Estimated by a model fitted to DFT

Compound	Method	Separation work [J/m^2]
Ca2SiO4(100) with a RbHoSe2(10-11) overlayer	ML-r2SCAN+rVV10	0.76
Cu(100) with a Pt3Si(110) overlayer	ML-r2SCAN+rVV10	3.49